- CsInO₆Se₂ (space group Pnma): ML-DFT-r2SCAN (remark: without LO-TO splitting) highest Γ-point phonon frequency 869 cm-1
- intermetallic MnTiMg₆ (space group R3̄): ML-DFT-r2SCAN (remark: without LO-TO splitting) highest Γ-point phonon frequency 297 cm-1
- rubidium iron molybdenum oxide (RbFeMo₂O₈) (space group P3̄m1): ML-r2SCAN+U (remark: without LO-TO splitting) highest Γ-point phonon frequency 1002 cm-1
- FeNSi (space group Pnma): ML-DFT-r2SCAN (remark: without LO-TO splitting) highest Γ-point phonon frequency 790 cm-1
- AlO₈PSe₂ (space group P2₁/c): ML-DFT-r2SCAN (remark: without LO-TO splitting) highest Γ-point phonon frequency 1195 cm-1
- lithium cobalt tin oxide (Li₂CoSnO₄) (space group C2): ML-r2SCAN+U (remark: without LO-TO splitting) highest Γ-point phonon frequency 618 cm-1
- manganese iron indium oxide (MnFeIn₂O₆) (space group Pc): ML-DFT-r2SCAN (remark: without LO-TO splitting) highest Γ-point phonon frequency 655 cm-1
- cobalt rhodium fluoride (CoRhF₆) (space group P1̄): ML-r2SCAN+U (remark: without LO-TO splitting) highest Γ-point phonon frequency 588 cm-1
- yttrium copper indium selenide (Y₂CuInSe₄) (space group Cmc2₁): ML-DFT-r2SCAN (remark: without LO-TO splitting) highest Γ-point phonon frequency 217 cm-1
- KN₃O₆P₄ (space group P6/mmm): ML-DFT-r2SCAN (remark: without LO-TO splitting) highest Γ-point phonon frequency 1416 cm-1
- BaDy₂O₃S (space group P2₁): ML-DFT-r2SCAN (remark: without LO-TO splitting) highest Γ-point phonon frequency 578 cm-1
- ZnOsF₆·6H₂O (space group R3̄): ML-r2SCAN+rVV10 (remark: without LO-TO splitting) highest Γ-point phonon frequency 3391 cm-1
- copper vanadium fluoride (CuV₂F₁₂) (space group P1̄): ML-r2SCAN+rVV10 (remark: without LO-TO splitting) highest Γ-point phonon frequency 778 cm-1
- Fe₅O₁₂Si₃ (space group Cc): ML-r2SCAN+U (remark: without LO-TO splitting) highest Γ-point phonon frequency 1008 cm-1
- TlPHSe3 (space group C2/m): ML-DFT-r2SCAN (remark: without LO-TO splitting) highest Γ-point phonon frequency 1235 cm-1
- TeO(SeO₃)·H₂O (space group P1̄): ML-r2SCAN+U+rVV10 (remark: without LO-TO splitting) highest Γ-point phonon frequency 3349 cm-1
- potassium lutetium magnesium fluoride (KLuMgF₆) (space group Pnma): ML-PBE0 (remark: without LO-TO splitting) highest Γ-point phonon frequency 559 cm-1
- yttrium indium sulfide (Y₃InS₆) (space group Cmc2₁): ML-DFT-r2SCAN (remark: without LO-TO splitting) highest Γ-point phonon frequency 361 cm-1
- Ba2H3I (space group P-3m1): ML-DFT-r2SCAN (remark: without LO-TO splitting) highest Γ-point phonon frequency 906 cm-1
- indium aluminum sulfide (InAl₄S₇) (space group Pmn2₁): ML-DFT-r2SCAN (remark: without LO-TO splitting) highest Γ-point phonon frequency 525 cm-1
- calcium indium titanium oxide (CaIn₂TiO₆) (space group R3): ML-DFT-r2SCAN (remark: without LO-TO splitting) highest Γ-point phonon frequency 660 cm-1
- niobium nickel germanide (Nb₄Ni₄Ge₇) (space group I4/mmm): ML-DFT-r2SCAN (remark: without LO-TO splitting) highest Γ-point phonon frequency 310 cm-1
- RbAl4Cu3Bi6O17 (space group R-3m): ML-DFT-r2SCAN (remark: without LO-TO splitting) highest Γ-point phonon frequency 799 cm-1
- Ba₃F₁₁Mn₃Rh₂Sb₃ (space group R3̄m): ML-PBEsol+U (remark: without LO-TO splitting) highest Γ-point phonon frequency 417 cm-1
- B₂C₉Nb₂NdSc₆ (space group P4₃32): ML-DFT-r2SCAN (remark: without LO-TO splitting) highest Γ-point phonon frequency 1112 cm-1
- lanthanum tantalum oxide (LaTaO₄) (space group C2/c): ML-DFT-r2SCAN (remark: without LO-TO splitting) highest Γ-point phonon frequency 811 cm-1
- Zn3Te2Se (space group Pm): ML-r2SCAN+rVV10 (remark: without LO-TO splitting) highest Γ-point phonon frequency 214 cm-1
- Ba2Zn5Si6As6 (space group C2/m): ML-r2SCAN+rVV10 (remark: without LO-TO splitting) highest Γ-point phonon frequency 432 cm-1
- Bi₃Mo₂Ni₁₀O₂₈Y₃ (space group R3): ML-r2SCAN+U (remark: without LO-TO splitting) highest Γ-point phonon frequency 759 cm-1
- Ba₂LaO₈TaZn₂ (space group P4/mmm): ML-DFT-r2SCAN (remark: without LO-TO splitting) highest Γ-point phonon frequency 757 cm-1
- K2CuNpO6 (space group I4/m): ML-r2SCAN+U (remark: without LO-TO splitting) highest Γ-point phonon frequency 759 cm-1
- calcium zirconium oxide (Ca₂Zr₇O₁₆) (space group R3̄): ML-DFT-r2SCAN (remark: without LO-TO splitting) highest Γ-point phonon frequency 769 cm-1